Estimates for ideal, clean interfaces

Within surrogate r2SCAN+rVV10, cubic BN(110) with a cubic NdZn(100) overlayer (remark: this method failed a lab check: work of separation) is found to have a work of separation of 1.66 J/m².
Within surrogate r2SCAN+rVV10, orthorhombic BeAl2O4(100) with a tetragonal TaBO4(110) overlayer is found to have a work of separation of 1.19 J/m².
cubic HoRh(100) with an orthorhombic Pt2Ge3(001) overlayer was studied in surrogate r2SCAN+rVV10, where its work of separation equals 3.6 J/m².
Within surrogate r2SCAN+rVV10, Al(111) on CoSi(001) (FeSi structure) (remark: this method has passed no lab check, and failed one on pairs that react) is found to have a work of separation of 2.74 J/m².
orthorhombic Hf3AlN(010) with a cubic HfW2(110) overlayer was studied in surrogate r2SCAN+rVV10, where its work of separation equals 4.46 J/m².
cubic CdS(100) with a cubic TiPtGe(100) overlayer was studied in surrogate r2SCAN+rVV10, where its work of separation equals 1.93 J/m².
cubic CdS(110) with a cubic Rh(111) overlayer was studied in surrogate r2SCAN+rVV10 (remark: this method failed a lab check: work of separation), where its work of separation equals 1.94 J/m².
Within surrogate r2SCAN+rVV10, Fm-3m TaN(100) on Pm-3m BaSnO3(100) (remark: this method failed a lab check: work of separation) is found to have a work of separation of 2.64 J/m².
Within surrogate r2SCAN+rVV10, I4/mcm Co2B(101) on Im-3m Ta(110) is found to have a work of separation of 5.05 J/m².
hexagonal Hf3Al3C5(0001) with a cubic ZrRh3(111) overlayer was studied in surrogate r2SCAN+rVV10, where its work of separation equals 4.06 J/m².
Within surrogate r2SCAN+rVV10, P42/mnm TiO2(110) on Fm-3m GeTe(111) is found to have a work of separation of 0.44 J/m².
Within surrogate r2SCAN+rVV10, tetragonal TiSb2(110) with a hexagonal Os(10-11) overlayer is found to have a work of separation of 4.26 J/m².
tetragonal Mo5Si3(110) with a cubic ZrRh3(110) overlayer was studied in surrogate r2SCAN+rVV10, where its work of separation equals 4.74 J/m².
Within surrogate r2SCAN+rVV10, orthorhombic BaH2(011) with an orthorhombic TlI(010) overlayer is found to have a work of separation of 0.57 J/m².
Within surrogate r2SCAN+rVV10, orthorhombic PtGe(001) with an orthorhombic NiGe(101) overlayer is found to have a work of separation of 2.27 J/m².
Within surrogate r2SCAN+rVV10, orthorhombic AuSn4(010) with an orthorhombic WP2(010) overlayer is found to have a work of separation of 0.86 J/m².
Within surrogate r2SCAN+rVV10, Fm-3m Rh(110) on I41/amd YPO4(100) (remark: this method failed a lab check: work of separation) is found to have a work of separation of 0.94 J/m².
hexagonal MnBi(10-10) with a tetragonal Sr2Nb5O9(001) overlayer was studied in surrogate r2SCAN+rVV10, where its work of separation equals 0.86 J/m².
Within surrogate r2SCAN+rVV10, Pt(111) on B-ended Mo2B(001) (CuAl2 structure) (remark: this method has passed no lab check, and failed one on pairs that react) is found to have a work of separation of 4.65 J/m².
Within surrogate r2SCAN+rVV10, orthorhombic Mg2PN3(100) with a cubic HoN(100) overlayer is found to have a work of separation of 1 J/m².
Within surrogate r2SCAN+rVV10, cubic Mg2Si(110) with a cubic HoTl(100) overlayer (remark: this method failed a lab check: work of separation) is found to have a work of separation of 1.91 J/m².
Within surrogate r2SCAN+rVV10, cubic PbTe(110) with a tetragonal Mn3Ga(001) overlayer (remark: this method failed a lab check: work of separation) is found to have a work of separation of 1.42 J/m².
cubic SiC2N4(100) with a cubic RbBr(110) overlayer was studied in surrogate r2SCAN+rVV10, where its work of separation equals 0.44 J/m².
Within surrogate r2SCAN+rVV10, cubic Si(100) with a cubic NdCd(100) overlayer (remark: this method failed a lab check: work of separation) is found to have a work of separation of 3.77 J/m².